Estimates from a network trained on simulations (not calculations).

We ran ML-r2SCAN with HSE06's shift on a-B0.62Ti0.38O1.69 (remark: a learned potential made the glass; this method failed a lab check) and found that its predicted Tauc bandgap Eg is 4.40 eV.
When a-Sb0.26Te0.43Se0.31 is calculated with ML-r2SCAN with HSE06's shift (remark: a learned potential made the glass; this method failed a lab check), the predicted Tauc bandgap Eg is 0.73 eV.
When a-Al0.28Mg0.24Si0.24Hf0.24O1.62 is calculated with ML-r2SCAN with HSE06's shift (remark: a learned potential made the glass; this method failed a lab check), the predicted Tauc bandgap Eg is 5.99 eV.
When a-Ta0.72La0.28O2.22 is calculated with ML-r2SCAN with HSE06's shift (remark: a learned potential made the glass; this method failed a lab check), the predicted Tauc bandgap Eg is 4.85 eV.
We ran ML-r2SCAN with HSE06's shift on amorphous titanium aluminum yttrium oxynitride (Al/(Ti+Al+Y) = 0.36, Y/(Ti+Al+Y) = 0.27, N/(N+O) = 0.34) (remark: a learned potential made the glass; this method failed a lab check) and found that its predicted Tauc bandgap Eg is 3.53 eV.
We ran ML-r2SCAN with HSE06's shift on a-La0.42In0.32Se0.26 (remark: a learned potential made the glass; this method failed a lab check) and found that its predicted Tauc bandgap Eg is 1.86 eV.
When amorphous Ba51La45Si4 oxide is calculated with ML-r2SCAN with HSE06's shift (remark: a learned potential made the glass; this method failed a lab check), the predicted Tauc bandgap Eg is 4.21 eV.
When amorphous zirconium silicon boron oxynitride (Si/(Zr+Si+B) = 0.33, B/(Zr+Si+B) = 0.32, N/(N+O) = 0.4) is calculated with ML-r2SCAN with HSE06's shift (remark: a learned potential made the glass; this method failed a lab check), the predicted Tauc bandgap Eg is 3.78 eV.
When a-Ta0.52Nb0.41Hf0.07O2.465 is calculated with ML-r2SCAN with HSE06's shift (remark: a learned potential made the glass; this method failed a lab check), the predicted Tauc bandgap Eg is 4.34 eV.
We ran ML-r2SCAN with HSE06's shift on amorphous Si61B31Pt8 oxide (remark: a learned potential made the glass; this method failed a lab check) and found that its predicted Tauc bandgap Eg is 5.70 eV.
We ran ML-r2SCAN with HSE06's shift on amorphous Ge29Sb19Te25Se27 (remark: a learned potential made the glass; this method failed a lab check) and found that its predicted Tauc bandgap Eg is 0.68 eV.
We ran ML-r2SCAN with HSE06's shift on a-Ge0.36Sb0.22Se0.21S0.21 (remark: a learned potential made the glass; this method failed a lab check) and found that its predicted Tauc bandgap Eg is 0.67 eV.